Surrogate-model predictions

Calculations on an Ir$_2$Si(001)/Ir$_3$Si(101) junction with ML-estimated r2SCAN+rVV10 yield a work of separation of 4.19 J/m². With ML-estimated r2SCAN+rVV10, we obtain for a tetragonal MoO$_2$(100)/Ac(100) junction a work of separation of 2.66 J/m². With ML-estimated r2SCAN+rVV10, we obtain for a LaPt$_2$(111)/LaGaO$_3$(110) junction (remark: this method failed a lab check: work of separation) a work of separation of 2.49 J/m². Calculations on I4/m Nb5Se4(100) on F-43m GaAs(110) with ML-estimated r2SCAN+rVV10 (remark: this method failed a lab check: work of separation) yield a work of separation of 0.41 J/m². Calculations on a MgCu$_2$(110)/Au(110) junction with ML-estimated r2SCAN+rVV10 yield a work of separation of 3.31 J/m². Calculations on a Ni$_3$Ge(100)/SrCl$_2$(111) junction with ML-estimated r2SCAN+rVV10 (remark: this method failed a lab check: work of separation) yield a work of separation of 0.86 J/m². With ML-estimated r2SCAN+rVV10, we obtain for a Sr$_2$Nb$_5$O$_9$(001)/ZnSnP$_2$(100) junction (remark: this method failed a lab check: work of separation) a work of separation of 1.07 J/m². With ML-estimated r2SCAN+rVV10, we obtain for a NiSb$_2$(010)/Ru$_5$Si$_3$(010) junction a work of separation of 3.04 J/m².